Compound  Method  Remark  Effective work function [eV]
amorphous alumina covered by Sn3Cd  ML-r2SCAN meta-GGA  a learned potential made the glass; this method failed a lab check  4.16